Estimates only: a machine-learned model predicted what each named method would give, and no value below is a calculation or measurement. Some random noise has been added.

The ML-predicted r2SCAN dopant segregation energy (positive if the dopant prefers the semiconductor interior to every interface site) for Sb substituting for Si at the ZrRh3 (relaxed from COD 1539035)/Si(001) interface (remark: an idealized interface) is -1.1 eV.
Question: For Te on a host lattice site at the interface of Si(001) with an overlayer of RhSi (remark: an idealized interface), what is the solute segregation energy (energy with the dopant at its preferred interface site less that with it in the semiconductor) in ML-predicted r2SCAN? Answer: -1.66 eV.
The solute segregation energy (energy with the dopant at its preferred interface site less that with it in the semiconductor) for a single Zr interstitial at the interface that Si(110) forms with BaGe6 (relaxed from COD 4341768) (remark: an idealized interface), according to ML-predicted r2SCAN, is -1.5 eV.
When substitutional P where TiGe2 meets SiGe(001) (remark: an idealized interface) is treated with ML-predicted r2SCAN, the best-site segregation energy (interface minus semiconductor interior) is about -1.5 eV.
The table lists the ML-predicted r2SCAN segregation energy (final minus initial energy as the dopant leaves the semiconductor interior for the best interface site) for an extra O atom between lattice sites located at the Ge(111)/PdSi (MnP type) boundary (remark: an idealized interface) as -1.0 eV.
We report the ML-predicted r2SCAN segregation energy (minimum dopant energy over interface sites minus its energy within the semiconductor) for one Cr atom in an interstitial position at the interface of Si(001) with an overlayer of TiIr3 (relaxed from COD 1523588) (remark: an idealized interface) as -1.31 eV.
Within the ML-predicted r2SCAN approximation, the interface segregation energy for substitutional Ge at the interface that Si(001) forms with WC (WC type) (remark: an idealized interface) takes the value 0.0 eV.
Question: For the Ta_i defect at the junction of IrSi and SiGe(001) (remark: an idealized interface), what is the minimum segregation energy (interface minus semiconductor interior, at the most favourable site) in ML-predicted r2SCAN? Answer: about -2.01 eV.
Checked the ML-predicted r2SCAN segregation energy for Se on the Si sublattice at the interface between amorphous Al2Ti2O7 and Si(001) (remark: an idealized interface; a learned potential made the glass) and got -1.25 eV.
The segregation energy per dopant atom for a single Cr interstitial at the junction of Au3Cu and Si(001) (remark: an idealized interface), according to ML-predicted r2SCAN, is about -1.1 eV.
Evaluating the bulk-to-interface transfer energy (dopant energy at the best interface site minus that in the semiconductor) for an extra C atom between lattice sites at the interface of SiGe(110) with an overlayer of Hf2Cu (relaxed from COD 1524980) (remark: an idealized interface) with ML-predicted r2SCAN gives about -3.7 eV.
With exchange and correlation described by ML-predicted r2SCAN, the bulk-to-interface transfer energy (dopant energy at the best interface site minus that in the semiconductor) for an interstitial Ta atom at an interface site in the PtSn2/Si(001) stack (remark: an idealized interface) is -1.6 eV.
Our ML-predicted r2SCAN estimate of the interface segregation energy (lowest-energy interface site minus semiconductor bulk site) for the F_i defect where HfH2 (relaxed from COD 2310961) meets Si(001) (remark: an idealized interface) is -1.6 eV.
Our ML-predicted r2SCAN estimate of the interfacial segregation energy for the Na interstitial placed at the LaSi2-on-Ge(001) interface (remark: an idealized interface) is about -1.38 eV.
